Surrogate-model predictions

compound; theory; remark; work of separation [J m⁻²]
CrB-type TaB(010)/rhombohedral RbHoO2(10-14) stack; estimated r2SCAN+rVV10; this method failed a lab check: work of separation; 1.89
hexagonal Mg(10-10)/D03 LaMg3(111) stack; estimated r2SCAN+rVV10; -; 1.56